{"compound": "Ru(0001) on BeAl2O4(101) (olivine structure)", "method": "ML-r2SCAN+rVV10", "remark": "this method failed a lab check", "ideal work of separation (W_sep) [J/m^2]": 1.5}
{"compound": "delafossite-structured PdCoO2(01−11) with a nickel(001) overlayer", "method": "ML-r2SCAN+rVV10", "remark": "this method failed a lab check", "ideal work of separation (W_sep) [J/m^2]": 3.0}